Surrogate-model predictions

1. Al2O3 (R-3c), Te migration by the interstitial mechanism, corundum, charge 0: surrogate r2SCAN hopping barrier for long-range diffusion 1.43 eV
2. Cu2O, interstitial Al carrying total charge +1, cuprite: ML-estimated r2SCAN diffusion barrier 0.73 eV